- amorphous Hf18.7Si10Zr4.7O66.7: ML-r2SCAN+rVV10 (remark: a learned potential made the glass) density 6.7 g/cm³
- BaCdTe2 (I-42d): ML-r²SCAN electron effective mass 0.3 electron masses
- In0.5625Ga0.4375Sb0.375P0.625/Al0.125Ga0.875As0.25P0.75 on GaP(001): ML-HSE06 + SOC (remark: this method failed a lab check) electron barrier from the first layer into the second 0.4 eV
- AlGa3Sn2Te3 (P3m1): ML-r2SCAN+rVV10 bulk modulus 32 GPa
- orthorhombic CoIn4IrSr2 (Amm2, #38): ML-r²SCAN plasma frequency 3.0 eV
- Ag4Nb4O13 (F-43m), neutral O vacancy, O-rich: ML-r²SCAN formation energy -0.1 eV
- Ga(010)/YF3(001) stack: ML-r2SCAN+rVV10 with HSE06 band edges electron barrier 4.2 eV
- Sr2Bi2O2S3 (C2/m), Eu on Sr's site, in the growth that favours it most: ML-r2SCAN with HSE06 band edges (remark: further charges may be stable) formation energy with Fermi level in mid gap 0.2 eV